compound, functional, remark, electron barrier [eV]
"Nb(110)/MgF2(100) stack, coincidence cell 2", ML-r²SCAN+rVV10 with HSE06 band edges, this method failed a lab check, 2.50
YP(100)/Bi2Se3O10(110) stack, ML-r²SCAN+rVV10 with HSE06 band edges, this method failed a lab check, 1.04
Co2Si(001)/AgAuF4(110) stack, ML-r²SCAN+rVV10 with HSE06 band edges, this method failed a lab check, 1.04
In(001)/MnS(100) stack, ML-r²SCAN+rVV10 with HSE06 band edges, this method failed a lab check, 1.52